MgBeGeO4 (Cmcm) by ML-r²SCAN → electronic permittivity by r2SCAN 3.2
BaSnGe₃O₉ (P6̄c2) by ML-r²SCAN → electronic permittivity 3.0
BaSrTiO₄ (Pnma) by ML-r²SCAN → electronic permittivity by r2SCAN 3.6
LiZnGaAs₂ (Fdd2) by ML-r²SCAN → electronic permittivity 12
Mg2Pt3O8 (C2/m) by ML-HSE06, on the structure from r2SCAN+U → electronic permittivity 5.0
PrScSiO₅ (C2/c) by ML-HSE → electronic permittivity 3.5
CaGa(BO₃)F₂ (P6₃/m) by ML-r²SCAN → electronic permittivity by r2SCAN 2.6
Zn₃Te₂S (Cc) by ML-r²SCAN → electronic permittivity 7.2
ZnLiF₅·2H₂O (Imma) by ML-r2SCAN+U and HSE06 → electronic permittivity 2.0
CsBa₂GaTe₄ (Pnma) by ML-r²SCAN → electronic permittivity 5.5
Al₅In₁₀Cu₃Se₂₄ (P3̄1c) by ML-r²SCAN → electronic permittivity 7.9
Ru₁₅Ti₄O₂₄ (I4/m) by ML-HSE → electronic permittivity 10